Machine-learning estimates, not calculations

Pm-3m NbRh3(110) on Fm-3m LaH2(110)
functional: ML-r2SCAN+rVV10
work of separation: 3.51 J/m²

tetragonal BaMoO4(001) on top of tetragonal Ag2ZnSnS4(001)
functional: ML-r2SCAN+rVV10
work of separation: 0.54 J/m²

cubic VIr3(110) on top of rhombohedral SrSn2As2(0001)
functional: ML-r2SCAN+rVV10
work of separation: 2.48 J/m²

hexagonal Ni3N(10-11) on top of orthorhombic K2PtS2(011)
functional: ML-r2SCAN+rVV10
remark: this method failed a lab check: work of separation
work of separation: 1.29 J/m²

Zr(0001)/zinc blende-type BN(110)
functional: ML-r2SCAN+rVV10
remark: this method failed its lab check
work of separation: 2.7 J/m²

cubic Ir(100) on top of tetragonal CuGaSe2(110)
functional: ML-r2SCAN+rVV10
remark: this method failed a lab check: work of separation
work of separation: 2.72 J/m²

Bi(0001)/ZnO(11−20)
functional: ML-r2SCAN+rVV10
remark: this method failed a lab check: a work of adhesion's change between two substrates
work of separation: 0.53 J/m²

Fm-3m PrN(100) on Pnma SrCO3(101)
functional: ML-r2SCAN+rVV10
work of separation: 0.61 J/m²

monoclinic MoO2(100) on top of cubic TbHg(100)
functional: ML-r2SCAN+rVV10
work of separation: 3.65 J/m²

W(110)/MoB2(01−12)
functional: ML-r2SCAN+rVV10
remark: this method has passed no lab check, and failed one on pairs that react
work of separation: 4.45 J/m²

tetragonal V8N(110) on top of cubic ScSb(100)
functional: ML-r2SCAN+rVV10
work of separation: 2.81 J/m²

tetragonal SnF4(001) on top of tetragonal AgAlS2(101)
functional: ML-r2SCAN+rVV10
work of separation: 0.29 J/m²

tetragonal CoGa3(111) on top of cubic TiRe(111)
functional: ML-r2SCAN+rVV10
work of separation: 4.41 J/m²

P63/mmc ZrNi3(10-10) on I4/mmm In(001)
functional: ML-r2SCAN+rVV10
work of separation: 2.91 J/m²

trigonal PtTe2(0001) on top of cubic Mo3Ga(110)
functional: ML-r2SCAN+rVV10
work of separation: 2.49 J/m²

tetragonal Mo5Si3(110) on top of hexagonal Zr5Si3(10-10)
functional: ML-r2SCAN+rVV10
work of separation: 3.92 J/m²

cubic YPt3(110) on top of hexagonal Co(10-11)
functional: ML-r2SCAN+rVV10
work of separation: 3.81 J/m²

hexagonal Be(0001) on top of trigonal La2O3(0001)
functional: ML-r2SCAN+rVV10
remark: this method failed a lab check: work of separation
work of separation: 1.36 J/m²

monoclinic Ta6S(100) on top of cubic TiRe(110)
functional: ML-r2SCAN+rVV10
work of separation: 4.45 J/m²

Cmce Ga(111) on Fm-3m BaF2(110)
functional: ML-r2SCAN+rVV10
remark: this method failed a lab check: work of separation
work of separation: 0.61 J/m²

tetragonal YSi2(001) on top of tetragonal ZrH2(101)
functional: ML-r2SCAN+rVV10
work of separation: 2.17 J/m²

tetragonal AgAuF4(110) on top of cubic InSb(110)
functional: ML-r2SCAN+rVV10
work of separation: 0.88 J/m²

cubic Nb3Au(100) on top of orthorhombic ScGe(111)
functional: ML-r2SCAN+rVV10
work of separation: 3.07 J/m²

P-4m2 HgCdTe2(100) [zincblende (110)] on Pm-3m PbTiO3(100)
functional: ML-r2SCAN+rVV10
work of separation: 0.37 J/m²

hexagonal AlN(10-10) on top of orthorhombic GaO2H(100)
functional: ML-r2SCAN+rVV10
work of separation: 1.57 J/m²

cubic Cu(100) on top of tetragonal CuBS2(110)
functional: ML-r2SCAN+rVV10
remark: this method failed a lab check: work of separation
work of separation: 1.18 J/m²

tetragonal Sn(100) on top of hexagonal Pd2Si(10-10)
functional: ML-r2SCAN+rVV10
work of separation: 2.03 J/m²

orthorhombic Pb3O4(110) on top of orthorhombic Ca3GeO(110)
functional: ML-r2SCAN+rVV10
work of separation: 1.78 J/m²

cubic LaNi2(111) on top of cubic YAg(110)
functional: ML-r2SCAN+rVV10
work of separation: 1.98 J/m²

Fm-3m Cu(100) on Pnma CaTiO3(010)
functional: ML-r2SCAN+rVV10
remark: this method failed a lab check: work of separation
work of separation: 1.19 J/m²

cubic Nb(100) on top of tetragonal ZnSb2O6(100)
functional: ML-r2SCAN+rVV10
remark: this method failed a lab check: work of separation
work of separation: 3.95 J/m²

Ca(111)/ε-TaN-type TaN(11−20)
functional: ML-r2SCAN+rVV10
remark: this method has passed no lab check, and failed one on pairs that react
work of separation: 2.22 J/m²